Surrogate-model predictions

a film of terbium phosphate (110) [I4$_{1}$/amd] on tin diselenide (0001) [P$\bar{3}$m1] was studied in ML-estimated r2SCAN+rVV10, where its work of separation equals 0.2 J/m².
Within ML-estimated r2SCAN+rVV10, a film of niobium disilicide (10$\bar{1}$0) [P6$_{2}$22] on nickel(100) [Fm$\bar{3}$m] is found to have a work of separation of 4.5 J/m².
Within ML-estimated r2SCAN+rVV10, a film of ZrRu(100) [Pm$\bar{3}$m] on samarium(0001) [P6$_{3}$/mmc] is found to have a work of separation of 4.1 J/m².
the yttrium fluoride (001) (β-YF3 structure)–barium(110) interface was studied in ML-estimated r2SCAN+rVV10 (remark: this method failed a lab check: a work of adhesion's change between two substrates), where its work of separation equals 0.8 J/m².
Within ML-estimated r2SCAN+rVV10, a film of Sc$_{5}$Ge$_{3}$(10$\bar{1}$1) [P6$_{3}$/mcm] on vanadium(110) [Im$\bar{3}$m] is found to have a work of separation of 3.1 J/m².
Within ML-estimated r2SCAN+rVV10, C2/m Ni3Sn4(001) on Imma Zn2SnO4(001) [spinel (100)] (remark: this method failed a lab check: work of separation) is found to have a work of separation of 1.4 J/m².
Within ML-estimated r2SCAN+rVV10, P-421c Pd4S(001) on I4/mcm Zr2Si(101) is found to have a work of separation of 4.7 J/m².
Within ML-estimated r2SCAN+rVV10, a film of AlTi$_{4}$N$_{3}$(0001) [P6$_{3}$/mmc] on YMg(111) [Pm$\bar{3}$m] is found to have a work of separation of 2.5 J/m².
Within ML-estimated r2SCAN+rVV10, P4132 Ta3Al2C(110) on Pbam Pb3O4(100) (remark: this method failed a lab check: work of separation) is found to have a work of separation of 3.8 J/m².
Within ML-estimated r2SCAN+rVV10, a film of LaZn(110) [Pm$\bar{3}$m] on ThIr$_{5}$(0001) [P6/mmm] is found to have a work of separation of 4.4 J/m².
Within ML-estimated r2SCAN+rVV10, Pm-3m TmMg(110) on F-43m NbRuSb(100) (remark: this method failed a lab check: work of separation) is found to have a work of separation of 2.8 J/m².
a film of magnesium germanium arsenide (110) [I$\bar{4}$2d] on tin diselenide (0001) [P$\bar{3}$m1] was studied in ML-estimated r2SCAN+rVV10, where its work of separation equals 0.2 J/m².
a film of iron(110) [Im$\bar{3}$m] on Zr$_{5}$Si$_{3}$(10$\bar{1}$0) [P6$_{3}$/mcm] was studied in ML-estimated r2SCAN+rVV10, where its work of separation equals 4.3 J/m².
R-3m Sr2NBr(10-14) on P63/mmc MoSe2(0001) was studied in ML-estimated r2SCAN+rVV10, where its work of separation equals 0.5 J/m².
a film of tungsten(111) [Im$\bar{3}$m] on PrMg(100) [Pm$\bar{3}$m] was studied in ML-estimated r2SCAN+rVV10, where its work of separation equals 3.4 J/m².
Within ML-estimated r2SCAN+rVV10, a film of TbHg(111) [Pm$\bar{3}$m] on ScPtSb(110) [F$\bar{4}$3m] (remark: this method failed a lab check: work of separation) is found to have a work of separation of 2.1 J/m².
the hafnium oxide (001) (tetragonal zirconia structure)–sodium(110) interface was studied in ML-estimated r2SCAN+rVV10 (remark: this method failed a lab check: a work of adhesion's change between two substrates), where its work of separation equals 0.8 J/m².
Within ML-estimated r2SCAN+rVV10, a film of magnesium selenide (100) [Fm$\bar{3}$m] on silicon disulfide (010) [Ibam] is found to have a work of separation of 0.3 J/m².
a film of titanium digermanide (010) [Fddd] on tungsten disulfide (0001) [P6$_{3}$/mmc] was studied in ML-estimated r2SCAN+rVV10 (remark: this method failed a lab check: work of separation), where its work of separation equals 0.3 J/m².
Within ML-estimated r2SCAN+rVV10, a film of iron rhodium (110) [Pm$\bar{3}$m] on copper dialuminide (211) [I4/mcm] is found to have a work of separation of 3.5 J/m².
Within ML-estimated r2SCAN+rVV10, a film of niobium diselenide (0001) [P6$_{3}$/mmc] on beryllium carbide (111) [Fm$\bar{3}$m] (remark: this method failed a lab check: work of separation) is found to have a work of separation of 0.8 J/m².
Within ML-estimated r2SCAN+rVV10, a film of erbium(0001) [P6$_{3}$/mmc] on dicobalt boride (110) [I4/mcm] is found to have a work of separation of 4.3 J/m².
a film of rhodium trifluoride (01$\bar{1}$2) [R$\bar{3}$c] on zinc hexafluorostannate (01$\bar{1}$2) [R$\bar{3}$] was studied in ML-estimated r2SCAN+rVV10, where its work of separation equals 1.6 J/m².
a film of hafnium carbide (100) [Fm$\bar{3}$m] on iridium monosilicide (011) [Pnma] was studied in ML-estimated r2SCAN+rVV10, where its work of separation equals 2.4 J/m².
Within ML-estimated r2SCAN+rVV10, a film of tantalum nitride (11$\bar{2}$0) [P$\bar{6}$m2] on sodium(110) [Im$\bar{3}$m] is found to have a work of separation of 1.4 J/m².
Within ML-estimated r2SCAN+rVV10, Fm-3m Cu(110) on Cmcm Ta3N5(023) (remark: this method failed a lab check: work of separation) is found to have a work of separation of 1.7 J/m².
Within ML-estimated r2SCAN+rVV10, Cmcm ZrSi(111) on Pnma MoO3(100) (remark: this method failed a lab check: work of separation) is found to have a work of separation of 2.1 J/m².
Within ML-estimated r2SCAN+rVV10, a film of scandium fluoride (100) [Pm$\bar{3}$m] on indium phosphide (110) [F$\bar{4}$3m] is found to have a work of separation of 0.7 J/m².
Within ML-estimated r2SCAN+rVV10, a film of tungsten mononitride (10$\bar{1}$0) [P$\bar{6}$m2] on tetraindium triselenide (100) [Pnnm] (remark: this method failed a lab check: work of separation) is found to have a work of separation of 0.6 J/m².
Within ML-estimated r2SCAN+rVV10, Fm-3m BaS(100) on Fm-3m PbTe(110) is found to have a work of separation of 0.4 J/m².
Within ML-estimated r2SCAN+rVV10, the aluminum fluoride (10$\bar{1}$0) (rhombohedral trifluoride structure)–indium(101) interface (remark: this method failed a lab check: a work of adhesion's change between two substrates) is found to have a work of separation of 0.2 J/m².
Pnma CaTiO3(001) on C2/c SrGa4O7(001) was studied in ML-estimated r2SCAN+rVV10, where its work of separation equals 1.3 J/m².